Learned estimates of DFT results for known or invented materials (not calculations)

Q: What does ML-r2SCAN+rVV10 give for CaLa2O4 (Fd-3m)?
A: The hole mass is 3.0 mₑ.

Q: What does ML-HSE06 with spin-orbit coupling where it matters, averaged at 300 K, over all directions give for orthorhombic Sr7SiN6 (Ibam, #72)?
A: The average hole effective mass (HSE06) is 2.0 mₑ.

Task: estimate the ML-r2SCAN+U result for monoclinic Sr2MnTeO6 (P2_1/c, #14).
Answer: hole mass 1.5 mₑ

Q: What does ML-r2SCAN+rVV10 give for orthorhombic Li4AtF3 (Cmmm, #65)?
A: The hole mass is 1.0 mₑ.